Predictions of a model fitted to DFT for real and hypothetical materials (not calculations):

Calculations on potassium(110) on lanthanum indate (001) with ML-r²SCAN+rVV10 (remark: this method failed a lab check) yield a work of separation W_sep of 0.80 J/m^2. Calculations on NpCe3Cs4S8 in R-3m with ML-r²SCAN+rVV10 yield an electron band mass of 0.63 m0. Calculations on MoAmGaO6 in P42nm with ML-r²SCAN+U (remark: without LO-TO splitting) yield a top zone-centre optical mode of 796 1/cm. With ML-HSE06, we obtain for SnBiBSe4(10-1) surface in P21 (from the bulk band edges) a valence band maximum below the vacuum level of 5.38 eV. Calculations on iridium(111) on yttrium disilicate (110) with ML-r²SCAN+rVV10 with HSE06 band edges yield a Schottky barrier height for electrons of 3.00 eV. With ML-HSE06, we obtain for BaMg2Bi2 in P-3m1 an ε_inf of 10.4. Calculations on O vacancy in Ba5Te2W3O20 in Cc with ML-DD-RSH-CAM (remark: further charges may be stable) yield a (0/+1) thermodynamic transition level above the valence band edge of 3.69 eV. Calculations on Al27Cu9SbAs17Se18(01-1) surface in P1 with ML-r2SCAN yield a valence band maximum below the vacuum level of 5.11 eV.